scheelite-type CaZnF$_4$(101)/monoclinic TaON(100); ML-r2SCAN+rVV10 with HSE06 band edges; valence offset (film less substrate) -2.79 eV